Crystal, Symmetry, Theory, Remark, Result
CaLaMnWO6, Pc, ML-r²SCAN+U shifted to the HSE06 gap, -, refractive index at long wavelengths 2.22
amorphous Al85In15 oxide, -, ML-r²SCAN+rVV10, a learned potential made the glass, mean coordination of the cations 4.75